glassy Si₀.₈₂Hf₀.₁₈Ox / ML-r2SCAN+rVV10 (remark: a learned potential made the glass) / modulus of elasticity 69 GPa
glassy Al₀.₇₁Na₀.₁₉Si₀.₁O₁.₃₆ / ML-r2SCAN+rVV10 (remark: a learned potential made the glass) / modulus of elasticity 108 GPa